Output of a DFT surrogate for real and hypothetical materials (not simulated directly).

With ML-r2SCAN+rVV10, we obtain for a-TiGaTe (atomic ratio Ti:Ga:Te = 37:9:54) (remark: a learned potential made the glass) a density of 5.26 g/cm³.

Calculations on CuCoP metallic glass (atomic ratio Cu:Co:P = 70:21:9) with ML-r2SCAN (remark: a learned potential made the glass) yield a density of 8.51 g/cm³.

With ML-r2SCAN, we obtain for CoTiZr metallic glass (atomic ratio Co:Ti:Zr = 60:23:17) (remark: a learned potential made the glass) a density of 7.44 g/cm³.

With ML-r2SCAN+rVV10, we obtain for amorphous Zr64Nb21Ba15 oxide (remark: a learned potential made the glass) a density of 5.27 g/cm³.